# Values estimated by a neural network

RbK(OH)2 in I4/m (at 300 K) was studied in ML-DFT (r2SCAN), where its κ_lat without phonon-isotope scattering equals 1.4 W m-1 K-1.